Crystal  Functional  Interface dipole [eV]
palmierite-type Sr3V2O8(0001) grown on cubic Cu3TaSe4(100)  ML-r2SCAN+rVV10  -1.13
R-3c AlF3(10-11) on P-3m1 Li2CeN2(0001)  ML-r2SCAN+rVV10  2.37
C2/m TiO(20-1) on P63mc GaN(0001)A, fit 3  ML-r2SCAN+rVV10  -2.04
α-Al(110) grown on tetragonal Bi2OS2(001)  ML-r2SCAN+rVV10  -0.05
R-3m NaYS2(10-14) on Fm-3m NaI(100)  ML-r2SCAN+rVV10  -0.07
rhombohedral Al2O3(01-12) grown on cubic MnO(100)  ML-r2SCAN+rVV10  1.05
rhombohedral MgAl2Se4(0001) grown on SiC(100) (F-43m), coincidence cell 2  ML-r2SCAN+rVV10  -1.49
R32 Ni3S2(10-11) on C2/c BiVO4(010)  ML-r2SCAN+rVV10  -0.45
rhombohedral LaCuO2(11-20) grown on tetragonal PtS(100), coincidence cell 2  ML-r2SCAN+rVV10  -2.10
cubic Laves phase MgCu2(111) grown on cubic antiperovskite Sr3BiN(110)  ML-r2SCAN+rVV10  2.81
face-centered cubic Au(100) grown on orthorhombic Bi2TeO6(010)  ML-r2SCAN+rVV10  -0.53
monoclinic Y2SiO5(10-1) grown on monoclinic MnPS3(001)  ML-r2SCAN+rVV10  0.31
tetragonal MoSi2(001) grown on trirutile-type Bi2MgO6(101)  ML-r2SCAN+rVV10  -1.77
tetragonal InGaAs2(100) [zincblende (110)] grown on hexagonal CaIn2P2(0001)  ML-r2SCAN+rVV10  0.14
I4/mmm Sr3Ti2O7(001) on P63mc ZnO(10-10)  ML-r2SCAN+rVV10  -2.47
B1 MgO(100) grown on cubic Cu3VS4(110)  ML-r2SCAN+rVV10  -0.88
cubic RuTe2(100) grown on cubic YN(100)  ML-r2SCAN+rVV10  1.15
tetragonal Co2B(101) grown on rhombohedral La2GeI2(0001), coincidence cell 2  ML-r2SCAN+rVV10  0.24
hexagonal InGaO3(11-20) grown on wurtzite-kesterite Ag2ZnSiS4(010)  ML-r2SCAN+rVV10  -1.31
L12 TmIn3(110) grown on orthorhombic LaLuO3(001)  ML-r2SCAN+rVV10  1.40
P21/m ZrS3(001) on R-3m Bi2Se3(0001), fit 2  ML-r2SCAN+rVV10  -0.09
cubic PbS(100) grown on hexagonal ZnO(10-10)  ML-r2SCAN+rVV10  -0.64
rhombohedral CaGa2As2(11-20) grown on cubic InSb(110), coincidence cell 3  ML-r2SCAN+rVV10  -0.54
rhombohedral KLaTe2(11-20) grown on cubic MgAl2O4(100)  ML-r2SCAN+rVV10  -1.33
P6/mmm YB2(10-11) on I-42d CuGaTe2(110)  ML-r2SCAN+rVV10  -1.26
cubic CsBr(110) grown on orthorhombic BaZnF4(010)  ML-r2SCAN+rVV10  -0.45
F-43m GaP(110) on P-3m1 Ag2BaS2(0001)  ML-r2SCAN+rVV10  0.45
I4/m Nb5Se4(110) on Fd-3m MgAl2O4(100)  ML-r2SCAN+rVV10  -1.03
face-centered cubic Pd(110) grown on cubic AlAs(110), coincidence cell 2  ML-r2SCAN+rVV10  0.05
hexagonal YSi2(10-10) grown on cubic ZnSe(110)  ML-r2SCAN+rVV10  -0.21
cubic ThN(110) grown on cubic CaF2(111)  ML-r2SCAN+rVV10  1.06
double perovskite Ca3WO6(010) grown on hexagonal AlN(10-10)  ML-r2SCAN+rVV10  -0.75